A machine-learned model estimated all of the following values to approximate the stated functional; they are not calculations or measurements. Some random noise has been added.

Note on Ga on Si(111) with Te substituting for Si at the interface (remark: an idealized interface): segregation energy (final minus initial energy as the dopant leaves the semiconductor interior for the best interface site) with ML-estimated r2SCAN is -2.2 eV.
With exchange and correlation described by ML-estimated r2SCAN, the segregation energy (best interface site versus semiconductor bulk, negative values favour pile-up) for the PtGe2/Ge(111) interface with one Cu atom in an interstitial position (remark: an idealized interface) is -1.4 eV.
Applied to one Cu atom in an interstitial position at the junction of Hf2Ni and Si(001) (remark: an idealized interface), ML-estimated r2SCAN gives the interfacial segregation energy as -1.09 eV.
The predicted dopant segregation energy (best interface site relative to the semiconductor interior, negative if the interface is preferred) for the Cl interstitial where Sr5Si3 meets SiGe(001) (remark: an idealized interface), using ML-estimated r2SCAN, is -5.6 eV.
The short answer is that the ML-estimated r2SCAN segregation energy (minimum dopant energy over interface sites minus its energy within the semiconductor) for P on a host lattice site at the NbGe2 (CrSi2 type)/Si(110) interface (remark: an idealized interface) is -1.3 eV.
For substitutional Zn on the Si site placed at the Ta3Au-on-Si(110) interface (remark: an idealized interface), we find the ML-estimated r2SCAN interfacial segregation energy (energy at the preferred interface site, taking the semiconductor interior as zero) to be -2.5 eV.
The bulk-to-interface transfer energy (dopant energy at the best interface site minus that in the semiconductor) that ML-estimated r2SCAN assigns to H at an interstitial site at the interface that Si(110) forms with HfGe (remark: an idealized interface) is -0.66 eV.
Within the ML-estimated r2SCAN approximation, the best-site segregation energy (interface minus semiconductor interior) for a single F interstitial at the interface of LaPd3 on Si(001) (remark: an idealized interface) takes the value about -2.0 eV.
ML-estimated r2SCAN predicts the segregation energy (negative when the best interface site is more stable than a site inside the semiconductor) for one Ta atom in an interstitial position at the Re/Ge(110) interface (remark: an idealized interface) to be -3.57 eV.
As for a substitutional B atom where Al meets SiGe(001) (remark: an idealized interface), the segregation energy (final minus initial energy as the dopant leaves the semiconductor interior for the best interface site) with ML-estimated r2SCAN comes out at -0.28 eV.
Turning to an interstitial Cr atom where Hf5Si3 meets SiGe(110) (remark: an idealized interface), the ML-estimated r2SCAN interfacial segregation energy (energy at the preferred interface site, taking the semiconductor interior as zero) amounts to -1.98 eV.
Q: What is the ML-estimated r2SCAN segregation energy per dopant atom for Pt at an interstitial site at the Zr5Ge3/Ge(111) interface (remark: an idealized interface)? A: -2.5 eV.
The value we adopt for the ML-estimated r2SCAN segregation energy (dopant energy at the best interface site minus that inside the semiconductor) of the Hf_i defect at the boundary between Si(110) and a film of La (remark: an idealized interface) is -2.64 eV.
